Formula; Symmetry; System; Functional; Remark; (0/1-) defect level above the top of the valence band [eV]
Ag3NbSe2Te2; Cmm2; Ag on Nb's site; ML-HSE06 hybrid DFT; further charges may be stable; 0.57
Pb4H7BrN2Na2O4S; Imma; N vacancy; ML-HSE06 hybrid DFT; further charges may be stable; 2.09